Predictions of a model fitted to DFT for real and hypothetical materials (not simulated directly):

Q: What does ML-r2SCAN+rVV10 give for the orthorhombic InI (010)/orthorhombic AlGaN₂ (010) [wurtzite (10-10)] interface?
A: The interface dipole is -0.59 eV.

Task: estimate the ML-r2SCAN+rVV10 result for P63/mcm Hf5Ge3(10-10) on P42/mnm SnO2(100), fit 3.
Answer: interface dipole -2.03 eV